{"compound": "hexagonal CuHf₃N₂", "space_group": "P6₃/mmc", "system": "interstitial N diffusion, path: the easiest", "method": "ML-r²SCAN on a learned potential's paths", "migration energy [eV]": 1.36}
{"compound": "orthorhombic Mg₂N₃Nb", "space_group": "Ama2", "system": "Nb vacancy migration, ion charge: 2, path: the easiest", "method": "ML-HSE06 on a learned potential's paths", "migration energy [eV]": 2.18}